Mn₆Zn₅In (No. 71); ML-r2SCAN; imaginary part of the interband dielectric function at 0.5 eV: 53
TbNb₆S₈ (No. 148); ML-r2SCAN; imaginary part of the interband dielectric function at 0.5 eV: 7.1
Ba₂TeLu₉ (No. 146); ML-r2SCAN; imaginary part of the interband dielectric function at 0.5 eV: 47
Y₂Ag₂Ga₃ (No. 87); ML-r2SCAN; imaginary part of the interband dielectric function at 0.5 eV: 53
CrNiGe4Rh5 (Cmmm); ML-r2SCAN; imaginary part of the interband dielectric function at 0.5 eV: 45.4
Al₃Zn₄In₃Ga₆Ni₆ (No. 123); ML-r2SCAN; imaginary part of the interband dielectric function at 0.5 eV: 88
Nb12InP2Pt3 (P-3m1); ML-r2SCAN; imaginary part of the interband dielectric function at 0.5 eV: 99
La₂Mn₂Sn₂Ge₃Au (No. 148); ML-r2SCAN; imaginary part of the interband dielectric function at 0.5 eV: 48